Neural-network predictions for real and hypothetical materials (not calculations)

Formula & Functional & Remark & Result \\
\hline
Al$_{0.125}$Ga$_{0.875}$As$_{0.5625}$Sb$_{0.4375}$–GaSb$_{0.5625}$As$_{0.4375}$ heterointerface, strained to InAs$_{0.1875}$P$_{0.8125}$ (001) & ML-HSE06 + SOC & this method failed a lab check & conduction-band offset (GaAs$_{0.4375}$Sb$_{0.5625}$ minus Al$_{0.125}$Ga$_{0.875}$As$_{0.5625}$Sb$_{0.4375}$) -0.02 eV \\
AlSb$_{0.25}$As$_{0.75}$–ZnTe$_{0.0625}$Se$_{0.9375}$ heterointerface, strained to GaAs (110) & ML-HSE06 + SOC & this method failed a lab check & conduction-band offset (ZnSe$_{0.9375}$Te$_{0.0625}$ minus AlAs$_{0.75}$Sb$_{0.25}$) 0.01 eV \\
GaSb$_{0.9375}$As$_{0.0625}$–AlSb$_{0.6875}$As$_{0.3125}$ heterointerface, strained to AlAs$_{0.375}$Sb$_{0.625}$ (001) & ML-HSE06 + SOC & this method failed a lab check & conduction-band offset (AlAs$_{0.3125}$Sb$_{0.6875}$ minus GaAs$_{0.0625}$Sb$_{0.9375}$) 0.18 eV \\
InSb$_{0.25}$As$_{0.75}$–ZnTe$_{0.25}$S$_{0.75}$ heterointerface, strained to GaSb (110) & ML-HSE06 + SOC & this method failed a lab check & conduction-band offset (ZnS$_{0.75}$Te$_{0.25}$ minus InAs$_{0.75}$Sb$_{0.25}$) 0.32 eV \\
Sn$_{0.09375}$Si$_{0.90625}$–Ge$_{0.75}$Si$_{0.25}$ heterointerface, strained to Si$_{0.375}$Ge$_{0.625}$ (001) & ML-HSE06 + SOC & this method failed a lab check & conduction-band offset (Si$_{0.25}$Ge$_{0.75}$ minus Si$_{0.90625}$Sn$_{0.09375}$) 0.45 eV \\
In$_{0.3125}$Al$_{0.4375}$Ga$_{0.25}$N–In$_{0.1875}$Al$_{0.5}$Ga$_{0.3125}$N heterointerface, strained to GaN (10−10) & ML-HSE06 + SOC & this method failed a lab check & conduction-band offset (In$_{0.1875}$Al$_{0.5}$Ga$_{0.3125}$N minus In$_{0.3125}$Al$_{0.4375}$Ga$_{0.25}$N) 0.37 eV \\
ZnSe–Ga$_{0.5625}$Al$_{0.4375}$As heterointerface, strained to AlAs$_{0.9375}$P$_{0.0625}$ (001) & ML-HSE06 + SOC & this method failed a lab check & conduction-band offset (Al$_{0.4375}$Ga$_{0.5625}$As minus ZnSe) 0.33 eV \\
In$_{0.1875}$Ga$_{0.8125}$As$_{0.1875}$P$_{0.8125}$–In$_{0.25}$Al$_{0.125}$Ga$_{0.625}$P heterointerface, strained to GaAs (001) & ML-HSE06 + SOC & this method failed a lab check & conduction-band offset (In$_{0.25}$Al$_{0.125}$Ga$_{0.625}$P minus In$_{0.1875}$Ga$_{0.8125}$As$_{0.1875}$P$_{0.8125}$) -0.01 eV \\
Al$_{0.875}$Ga$_{0.125}$As$_{0.75}$P$_{0.25}$–Mg$_{0.875}$Hg$_{0.125}$S heterointerface, strained to Si$_{0.65625}$Ge$_{0.34375}$ (001) & ML-HSE06 + SOC & this method failed a lab check & conduction-band offset (Hg$_{0.125}$Mg$_{0.875}$S minus Al$_{0.875}$Ga$_{0.125}$As$_{0.75}$P$_{0.25}$) -0.17 eV \\
Ga$_{0.875}$In$_{0.125}$P–ZnSe heterointerface, strained to InP (001) & ML-HSE06 + SOC & this method failed a lab check & conduction-band offset (ZnSe minus In$_{0.125}$Ga$_{0.875}$P) 0.10 eV \\
Ga$_{0.3125}$In$_{0.6875}$As–Al$_{0.25}$In$_{0.75}$As heterointerface, strained to InP (001) & ML-HSE06 + SOC & this method failed a lab check & conduction-band offset (In$_{0.75}$Al$_{0.25}$As minus In$_{0.6875}$Ga$_{0.3125}$As) 0.29 eV \\
GaAs–In$_{0.0625}$Ga$_{0.9375}$As$_{0.875}$P$_{0.125}$ heterointerface, strained to GaAs (001) & ML-HSE06 + SOC & this method failed a lab check & conduction-band offset (In$_{0.0625}$Ga$_{0.9375}$As$_{0.875}$P$_{0.125}$ minus GaAs) -0.01 eV \\
Cd$_{0.8125}$Hg$_{0.1875}$Se–In$_{0.0625}$Al$_{0.4375}$Ga$_{0.5}$Sb heterointerface, strained to AlAs$_{0.125}$Sb$_{0.875}$ (001) & ML-HSE06 + SOC & this method failed a lab check & conduction-band offset (In$_{0.0625}$Al$_{0.4375}$Ga$_{0.5}$Sb minus Hg$_{0.1875}$Cd$_{0.8125}$Se) 1.26 eV \\
In0.75Ga0.25As/GaSb on InAs(001) & ML-HSE06 + SOC & this method failed a lab check & conduction-band offset (GaSb minus In$_{0.75}$Ga$_{0.25}$As) 0.90 eV \\
CdSe$_{0.4375}$S$_{0.5625}$–Zn$_{0.4375}$Cd$_{0.3125}$Mg$_{0.25}$S$_{0.375}$Se$_{0.625}$ heterointerface, strained to In$_{0.125}$Al$_{0.875}$Sb (001) & ML-HSE06 + SOC & this method failed a lab check & conduction-band offset (Zn$_{0.4375}$Cd$_{0.3125}$Mg$_{0.25}$S$_{0.375}$Se$_{0.625}$ minus CdS$_{0.5625}$Se$_{0.4375}$) 0.44 eV \\
Zn$_{0.5625}$Cd$_{0.4375}$S$_{0.75}$Te$_{0.25}$–GaAs heterointerface, strained to GaP (001) & ML-HSE06 + SOC & this method failed a lab check & conduction-band offset (GaAs minus Zn$_{0.5625}$Cd$_{0.4375}$S$_{0.75}$Te$_{0.25}$) 0.35 eV \\
Ge$_{0.9375}$Si$_{0.0625}$–Si$_{0.625}$Ge$_{0.25}$Sn$_{0.125}$ heterointerface, strained to Si$_{0.78125}$Ge$_{0.21875}$ (001) & ML-HSE06 + SOC & this method failed a lab check & conduction-band offset (Si$_{0.625}$Ge$_{0.25}$Sn$_{0.125}$ minus Si$_{0.0625}$Ge$_{0.9375}$) -0.30 eV \\
Si0.78125Ge0.21875/Si0.71875Ge0.1875Sn0.09375 on Si(001) & ML-HSE06 + SOC & this method failed a lab check & conduction-band offset (Si$_{0.71875}$Ge$_{0.1875}$Sn$_{0.09375}$ minus Si$_{0.78125}$Ge$_{0.21875}$) -0.04 eV \\
Ga$_{0.5625}$In$_{0.4375}$As–Ga$_{0.1875}$Al$_{0.8125}$Sb heterointerface, strained to InAs$_{0.25}$P$_{0.75}$ (001) & ML-HSE06 + SOC & this method failed a lab check & conduction-band offset (Al$_{0.8125}$Ga$_{0.1875}$Sb minus In$_{0.4375}$Ga$_{0.5625}$As) 0.95 eV \\
In$_{0.5}$Al$_{0.5}$As$_{0.5625}$Sb$_{0.4375}$–Zn$_{0.8125}$Cd$_{0.125}$Mg$_{0.0625}$Te heterointerface, strained to Al$_{0.0625}$Ga$_{0.9375}$As$_{0.3125}$Sb$_{0.6875}$ (001) & ML-HSE06 + SOC & this method failed a lab check & conduction-band offset (Zn$_{0.8125}$Cd$_{0.125}$Mg$_{0.0625}$Te minus In$_{0.5}$Al$_{0.5}$As$_{0.5625}$Sb$_{0.4375}$) 0.59 eV \\
Ge$_{0.46875}$Si$_{0.53125}$–Ge$_{0.65625}$Si$_{0.34375}$ heterointerface, strained to Ge (001) & ML-HSE06 + SOC & this method failed a lab check & conduction-band offset (Si$_{0.34375}$Ge$_{0.65625}$ minus Si$_{0.53125}$Ge$_{0.46875}$) 0.19 eV \\
Ge$_{0.75}$Si$_{0.25}$–Ge$_{0.59375}$Si$_{0.40625}$ heterointerface, strained to Si (001) & ML-HSE06 + SOC & this method failed a lab check & conduction-band offset (Si$_{0.40625}$Ge$_{0.59375}$ minus Si$_{0.25}$Ge$_{0.75}$) -0.06 eV \\
In$_{0.375}$Al$_{0.5625}$Ga$_{0.0625}$N–In$_{0.125}$Al$_{0.625}$Ga$_{0.25}$N heterointerface, strained to GaN (0001) & ML-HSE06 + SOC & this method failed a lab check & conduction-band offset (In$_{0.125}$Al$_{0.625}$Ga$_{0.25}$N minus In$_{0.375}$Al$_{0.5625}$Ga$_{0.0625}$N) 0.80 eV \\
Sn$_{0.0625}$Ge$_{0.9375}$–Zn$_{0.5625}$Cd$_{0.4375}$S$_{0.3125}$Se$_{0.6875}$ heterointerface, strained to InP (001) & ML-HSE06 + SOC & this method failed a lab check & conduction-band offset (Zn$_{0.5625}$Cd$_{0.4375}$S$_{0.3125}$Se$_{0.6875}$ minus Ge$_{0.9375}$Sn$_{0.0625}$) 0.19 eV \\